Every entry in this file is a machine-learned estimate of what the listed functional would return, not a calculated or measured result. Some random noise has been added.

For reference, the surrogate r2SCAN dopant segregation energy for a single cobalt interstitial at the Ge(111) face beneath a layer of CuSe2 (remark: an idealized interface) is -2.0 eV.
System: a single sulfur atom replacing Si at the interface between Fe3Si and Si(111) (remark: an idealized interface); functional: surrogate r2SCAN; dopant segregation energy (positive if the dopant prefers the semiconductor interior to every interface site): -1.97 eV.
Evaluating the interfacial dopant segregation energy for Hf5Ga3 (relaxed from COD 1523286) on Si(001) with an extra oxygen atom between lattice sites at the interface (remark: an idealized interface) with surrogate r2SCAN gives -1.0 eV.
The segregation energy (negative when the best interface site is more stable than a site inside the semiconductor) for one sodium atom in an interstitial position at the interface between Ti0.8B0.2O1.63N0.18 and SiGe(001) (remark: an idealized interface; a learned potential made the glass), according to surrogate r2SCAN, is -3.74 eV.
The segregation energy (minimum dopant energy over interface sites minus its energy within the semiconductor) for NbGe2 on Si(111) with a single vanadium interstitial at the interface (remark: an idealized interface), according to surrogate r2SCAN, is -2.62 eV.
Surrogate r2SCAN interfacial segregation energy (energy at the preferred interface site, taking the semiconductor interior as zero) for the In_Si substitutional defect sitting between the Dy2O3 film and the SiGe(001) surface (remark: an idealized interface; a learned potential made the glass): about -0.1 eV.
Next is an interstitial scandium atom at the junction of Cd and Si(110) (remark: an idealized interface), where surrogate r2SCAN puts the interfacial segregation energy (energy at the preferred interface site, taking the semiconductor interior as zero) at -2.3 eV.
For tin on a host lattice site at the SiGe(001) face beneath a layer of Hf0.9Si0.1O1.45N0.36 (remark: an idealized interface; a learned potential made the glass), the bulk-to-interface transfer energy (dopant energy at the best interface site minus that in the semiconductor) at the surrogate r2SCAN level of theory is about -0.2 eV.
The surrogate r2SCAN value of the interfacial dopant segregation energy for arsenic occupying one Ge site located at the Ge(111)/Sr (fcc) boundary (remark: an idealized interface) is -1.1 eV.
If surrogate r2SCAN is used for a single phosphorus atom replacing Si where W meets Si(111) (remark: an idealized interface), the resulting segregation energy (final minus initial energy as the dopant leaves the semiconductor interior for the best interface site) is about -0.9 eV.
